ML estimates for real and hypothetical materials (not first-principles results).

ML-HSE06 with spin–orbit coupling predicts that the InxGa1−xAs (x = 0.9375)/In0.5625Al0.4375As0.75Sb0.25 heterojunction on a (001) InP substrate has an estimated second layer's gap of 0.98 eV. ML-HSE06 with spin–orbit coupling gives AlN/In0.125Ga0.875N on GaN(0001) an estimated second layer's gap of 2.68 eV. ML-HSE06 with spin–orbit coupling predicts that Si0.09375Ge0.90625/ZnSe0.6875Te0.3125 on GaAs(110) has an estimated second layer's gap of 1.89 eV. ML-HSE06 with spin–orbit coupling gives the Si1−xGex (x = 0.65625)/Si1−xSnx (x = 0.09375) heterojunction on a (001) Si0.25Ge0.75 substrate an estimated second layer's gap of 0.73 eV. ML-HSE06 with spin–orbit coupling predicts that the InxAl1−xAs (x = 0.1875)/CdxMg1−xSe (x = 0.6875) heterojunction on a (001) InP substrate has an estimated second layer's gap of 1.88 eV. ML-HSE06 with spin–orbit coupling gives the Zn0.3125Cd0.25Mg0.4375Se/Zn0.3125Cd0.6875Se0.9375Te0.0625 heterojunction on a (110) InP substrate an estimated second layer's gap of 1.45 eV. ML-HSE06 with spin–orbit coupling predicts that In0.5Al0.1875Ga0.3125As/AlP0.3125Sb0.6875 on Zn0.25Cd0.3125Mg0.4375S0.75Se0.25(001) has an estimated second layer's gap of 1.06 eV. ML-HSE06 with spin–orbit coupling gives the In0.875Al0.125As0.0625P0.9375/Al0.25Ga0.75As0.375P0.625 heterojunction on a (001) GaAs substrate an estimated second layer's gap of 1.78 eV. ML-HSE06 with spin–orbit coupling predicts that the InxAl1−xP (x = 0.875)/CdS1−xSex (x = 0.25) heterojunction on a (001) InP substrate has an estimated second layer's gap of 1.83 eV. ML-HSE06 with spin–orbit coupling gives Zn0.5625Cd0.4375Se/GaAs0.5625P0.4375 on Ge(110) an estimated second layer's gap of 1.63 eV. ML-HSE06 with spin–orbit coupling predicts that the InxAl1−xN (x = 0.25)/In0.1875Al0.5625Ga0.25N heterojunction on a (0001) ZnO substrate has an estimated second layer's gap of 3.48 eV. ML-HSE06 with spin–orbit coupling gives the InxGa1−xAs (x = 0.5625)/GaSb heterojunction on a (001) InP substrate an estimated second layer's gap of 0.67 eV. ML-HSE06 with spin–orbit coupling gives the AlAs1−xSbx (x = 0.1875)/In0.75Ga0.25As0.9375P0.0625 heterojunction on a (001) GaP substrate an estimated second layer's gap of 0.515 eV. ML-HSE06 with spin–orbit coupling gives Al0.9375Ga0.0625As0.5P0.5/GaP on GaAs0.5P0.5(110) an estimated second layer's gap of 2.03 eV. ML-HSE06 with spin–orbit coupling gives Si0.90625Ge0.09375/Si0.34375Ge0.65625 on Si(001) an estimated second layer's gap of 0.66 eV. ML-HSE06 with spin–orbit coupling gives the In0.4375Al0.1875Ga0.375P/InxAl1−xP (x = 0.3125) heterojunction on a (001) Hg0.625Zn0.375S substrate an estimated second layer's gap of 1.99 eV.